Surrogate-model predictions

[ML-predicted HSE06] hafnon, HfSiO4, complex of F substituting for O and Nb on the Si site: complex binding energy with E_F at the valence band's top = -0.2 eV